Estimates, from a fitted model

# ML-estimated highest zone-center phonon frequency [cm^-1]; ML-estimated volume per atom [Å³ per atom]
Al2Se5, 430, 25.3
Ca2HfO4, 680, 13.21
SrIr0.9Pt0.1O3, 670, 12.47
Eu2CClN2, 1200, 19.76
Cr0.63Ti0.37C0.96, 690, 9.18
Sc0.29Yb1.71Ge2O7, 890, 12.55
NaBi2(CS3)3F, 1100, 21.3
Na2RhC2, 1800, 17.72
Eu5Ga26, 240, 20.9
La3Zn6P7, 330, 20.7
NaSr2S (Cmme), 200, 38.8
Fe1.07Te0.9S0.1, 300, 20.6
Lu0.99Y0.01VO4, 900, 12.84
Ba6Ca3B2Te3O21, 1100, 14.53
Co2ScNbO6, 760, 10.91
CuMoS4, 500, 20.8
KNiC2, 1900, 20.6
PrSrSi2, 340, 25.5
NaPdSN4C9, 2500, 16.75
Bi2PbO4, 590, 18.02
Li2Eu1.7K0.3Nb3O10, 800, 12.40
CeCu7O12 (C2/m, #12), 620, 10.10
SiC0.99N0.01, 880, 10.34
Cs2TiAgCl6, 340, 28.5